Estimates, from a fitted model

Table. ML-estimated bulk modulus [GPa].
La6Ni3Sn3MoO21: 154
BaS2O7: 29.8
PrSi12: 91
Pm2S3: 84
Zr2GeC (P63/mmc): 167
Ag3BF6: 44.7
FeMnO2: 143
Fe1.17Ge1.83O4: 111
CoH: 196
CaFe2Al9: 93
WC2: 398
Bi2Co4O9: 110
CuS2Br (Pnma): 30.6
FeSiF6: 32.5
TmAl0.6B3.4: 185
La2Nb2NClO6: 104